{"compound": "P63mc CdS(11-20) on P21/c TaON(100)", "method": "ML-r²SCAN+rVV10 with HSE06 band edges", "valence band offset ΔE_v (positive if lower in TaON) [eV]": 0.80}
{"compound": "P3121 GeO2(10-11) on Pm-3m BaSnO3(100)", "method": "ML-r²SCAN+rVV10 with HSE06 band edges", "valence band offset ΔE_v (positive if lower in BaSnO3) [eV]": -1.46}